Pt7RuO16 (#65); ML-r2SCAN+U; spin polarization ratio at the Fermi energy (absolute value) 10.1 %
Sr6SeO5 (C2/m), at 300 K; ML-r2SCAN+rVV10; four-phonon scattering as a percentage of all scattering of heat-carrying phonons 7.6
Ba5Ir10Cu3 (#164); ML-r2SCAN meta-GGA; volume magnetization μ_0M 0.023 T
YAu2InO4 (#164); ML-r2SCAN meta-GGA; transverse sound velocity 1.95 km s⁻¹
CsAl3Te5 (#12); ML-r2SCAN shifted to the HSE06 gap; estimated E_onset − E_g 0.318 eV
Sr4CuAgC2 (Amm2); ML-r2SCAN meta-GGA; elastic tensor component C33 65 GPa
Ho3VSiSn3O14 (#227); ML-r2SCAN meta-GGA (remark: 4f moments left out); volume magnetization μ_0M 0.084 T
Cd3NF3 (#11); ML-r2SCAN meta-GGA; Debye characteristic temperature 258 K
Sr2MgNiSn6 (#164); ML-r2SCAN meta-GGA; opaque-surface solar absorptance α_sol 36.0 %
VMn5Co6 (#65); ML-r2SCAN meta-GGA; average volume per atom 11.7 A^3/atom
ordered Ba0.875Ca0.125Cu2O2 (#121); ML-r2SCAN meta-GGA; maximum longitudinal phonon frequency at the Gamma point 662 cm-1
Al3LaO6 (#36); ML-r2SCAN meta-GGA; maximum d_33 over all directions 3.8 pC/N
iridium (001) on ditungsten carbide (111) (ζ-Fe2N structure); ML-r2SCAN+rVV10; interfacial separation 1.58 angstrom
Ta2Mn3Al (R-3m); ML-r2SCAN meta-GGA; light transmittance τ_v of a 10 nm layer 17.7 %
PtSc2 (#8); ML-r2SCAN meta-GGA; reflectivity (633 nm) 52.0 %
Sr13Sc7TaIr3O35 (R3); ML-r2SCAN meta-GGA; estimated lowest direct bandgap 0.69 eV
Zn3SnTe4 (#13); ML-HSE06 hybrid DFT; estimated E_gap with SO coupling 1.21 eV
Mg2Mn4O9 (#165); ML-r2SCAN+U; volume magnetization μ_0M 0.853 T
Th8SbAs3O4N4 (P63/mmc); ML-r2SCAN+rVV10; estimated lowest direct bandgap including spin-orbit interaction 0.67 eV
TlCdBiBr6 (#149); ML-r2SCAN+rVV10; estimated lowest direct bandgap including spin-orbit interaction 2.23 eV
RaLa2BeS5 (P21/c); ML-r2SCAN + SOC; conduction band spin-splitting energy 0.0 meV
LiIn2Br3 (#62); ML-r2SCAN+rVV10; average volume per atom 29.8 A^3/atom
CaMg6V2Mo4P2O24 (#43); ML-r2SCAN+U; asymptotic Curie temperature -17 K
Ba2Be4Ge3Sb (P-4m2); ML-r2SCAN meta-GGA; DFT+SOC formation energy -0.36 eV/atom
YCaMg2 (P4/mmm); ML-r2SCAN meta-GGA; imaginary part of the dielectric constant due to interband transitions at 3 eV 7.8
LiPdGaF6 (#163), neutral fluorine vacancy (VF), F-rich limit; ML-r2SCAN meta-GGA; defect formation energy without geometry optimisation 4.93 eV
amorphous Sb97La3 oxide; ML-r2SCAN with HSE06's shift (remark: a learned potential made the glass; this method failed a lab check); n(633 nm) 2.050
C2/m BiSe2(100) on R-3m KHoS2(10-14); ML-r2SCAN+rVV10 with HSE06 band edges (remark: 4f levels left out); CBM of BiSe2 relative to KHoS2 -1.48 eV
Y3Ga2Zn (#123); ML-r2SCAN meta-GGA; maximum plasma energy ħω_p 3.67 eV
Cu8ZnSn2 (#12); ML-r2SCAN meta-GGA; DOS at E_F with SOC 0.267 per eV per atom
Zr5Ga (#65); ML-r2SCAN meta-GGA; lowest plasma frequency ω_p 2.89 eV
KScZrS4 (P21/m); ML-r2SCAN+rVV10 shifted to the HSE06 gap; static refractive index n(0) 2.44